Estimated by a model fitted to DFT

4H-SiC, complex of substitutional Li on the C site and Be at a site normally held by Si at nearest-neighbour separation
functional: ML-HSE06
Fermi-level-dependent binding energy at the valence band's top: 3.32 eV

ferroelectric orthorhombic HfO2, Ti substituting for Hf paired with a Na atom at an interstitial site
functional: surrogate HSE06
fixed-charge binding energy (q = -3): 0.14 eV